Surrogate-model predictions

- Ba$_3$SiO$_5$(001) (I4/mcm)/BaNiF$_6$(10-10) (R-3m) junction: ML-r2SCAN+rVV10 separation work 1.13 J/m²
- GeS$_2$(001) (P2$_1$/c)/CdS(10-10) (P6$_3$mc) junction: ML-r2SCAN+rVV10 separation work 0.22 J/m²
- MgCu$_2$(111) (Fd-3m)/Ti$_3$O(0001) (P-31c) junction: ML-r2SCAN+rVV10 separation work 4.08 J/m²
- Fd-3m Si(100) on C2/m Gd3BiO3(100): ML-r2SCAN+rVV10 separation work 1.83 J/m²
- Pd$_2$B(101) (Pnnm)/BaAg$_5$(0001) (P6/mmm) junction: ML-r2SCAN+rVV10 separation work 2.41 J/m²
- P4/mmm FeNi(101) on P21/c As2Se3(010): ML-r2SCAN+rVV10 (remark: this method failed a lab check: work of separation) separation work 1.78 J/m²
- MoS$_2$(0001) (R3m)/CaGa$_2$As$_2$(11-20) (R-3m) junction: ML-r2SCAN+rVV10 separation work 0.35 J/m²
- Mo$_2$B(101) (I4/mcm)/Si$_3$Ge(110) (P-4m2) [diamond structure (100)] junction: ML-r2SCAN+rVV10 (remark: this method failed a lab check: work of separation) separation work 3.42 J/m²